Machine-learning estimates, not calculations

{"compound": "interface between Mo(110) and Al-terminated γ-LiAlO2-type LiAlO2(101)", "method": "ML-predicted r2SCAN+rVV10", "remark": "this method failed a lab check: a work of adhesion's change between two substrates", "work of interfacial separation per unit area [J/m²]": 2.14}
{"compound": "cubic HfB12(100) deposited on tetragonal SnO(001)", "method": "ML-predicted r2SCAN+rVV10", "remark": "this method failed a lab check: work of separation", "interface separation energy [J/m²]": 1.18}
{"compound": "pyroxene-type BiGaO3(100) deposited on hexagonal GaN(10-10)", "method": "ML-predicted r2SCAN+rVV10", "interface separation energy [J/m²]": 2.18}
{"compound": "rhombohedral HgIn(01-12) deposited on tetragonal MoSi2(001)", "method": "ML-predicted r2SCAN+rVV10", "interface separation energy [J/m²]": 1.45}
{"compound": "cubic Laves phase HfMo2(110) deposited on cubic MgAg(110)", "method": "ML-predicted r2SCAN+rVV10", "interface separation energy [J/m²]": 2.94}
{"compound": "ε-Ni3N(0001) deposited on hexagonal Ta2AlC(0001)", "method": "ML-predicted r2SCAN+rVV10", "interface separation energy [J/m²]": 5.77}
{"compound": "tetragonal BaO2(001) deposited on tetragonal CaHCl(001)", "method": "ML-predicted r2SCAN+rVV10", "interface separation energy [J/m²]": 0.46}
{"compound": "cubic AuZn(110) deposited on tetragonal BaO2(110)", "method": "ML-predicted r2SCAN+rVV10", "remark": "this method failed a lab check: work of separation", "interface separation energy [J/m²]": 0.88}